Learned estimates of DFT results for known or invented materials (not simulated directly):

Formula, Method, Remark, Hole barrier from the first layer into the second [eV]
GaAs0.875P0.125–AlAs0.9375P0.0625 heterointerface on a (110) GaAs substrate, ML-HSE06+SOC, this method failed a lab check, 0.57
In0.3125Al0.3125Ga0.375As0.25P0.75–GaAs heterointerface on a (001) In0.125Ga0.875As substrate, ML-HSE06+SOC, this method failed a lab check, -0.46
Si0.5625Ge0.4375/Si0.59375Ge0.40625 on GaAs(001), ML-HSE06+SOC, this method failed a lab check, 0.02
In0.6875Al0.3125As–In0.1875Al0.5625Ga0.25As heterointerface on a (001) GaAs substrate, ML-HSE06+SOC, this method failed a lab check, 0.31
Hg0.0625Mg0.9375Se–Al0.0625Ga0.9375As0.5625Sb0.4375 heterointerface on a (110) InP substrate, ML-HSE06+SOC, this method failed a lab check, -2.03
In0.125Ga0.875N/Al0.875Ga0.125N on ZnO(10−10), ML-HSE06+SOC, this method failed a lab check, 0.53
InP–In0.1875Al0.25Ga0.5625As0.3125Sb0.6875 heterointerface on a (001) InAs substrate, ML-HSE06+SOC, this method failed a lab check, -0.64
Zn0.375Cd0.625Se–Zn0.4375Cd0.1875Mg0.375S0.375Se0.625 heterointerface on a (001) GaSb substrate, ML-HSE06+SOC, this method failed a lab check, 0.28